## Ti₂Cr₂O₇ (space group Fd3̄m, cubic)
ML-HSE results
estimated band gap: 3.0 eV